MnVF6 (R-3, no. 148)
functional: ML-r2SCAN+U and HSE06
ε_inf: 2.6

Cs2Cu2TeS (Pmmn, no. 59)
functional: ML-r2SCAN and HSE06
ε_inf: 4.1

Ge3SeSO (Fmm2)
functional: ML-HSE
ε_inf: 9

Ga2FePO6 (P21/c, no. 14)
functional: ML-HSE06, on the structure from r2SCAN+U
high-frequency dielectric constant (HSE06): 3.4

Cs6Mg2NpF20 (P21/c, no. 14)
functional: ML-HSE
ε_inf: 2.2

TaO2I (Pnma, no. 62)
functional: ML-r²SCAN
electronic contribution to the dielectric constant from r2SCAN: 5.7

iron(II) pyroborate (Fe2B2O5) (P-1, no. 2)
functional: ML-HSE
ε_inf: 3.2

CaMn2F6 (P-31m, no. 162)
functional: ML-HSE
ε_inf: 2.1

HfSn3O5 (Pcca, no. 54)
functional: ML-HSE
ε_inf: 5.5

K3PaAg6S7 (P2)
functional: ML-HSE
ε_inf: 5.3

Cs2CeGdS4 (P-3m1, no. 164)
functional: ML-HSE
ε_inf: 4.3

LiZnGeB6 (Cmce, no. 64)
functional: ML-r²SCAN
electronic contribution to the dielectric constant from r2SCAN: 9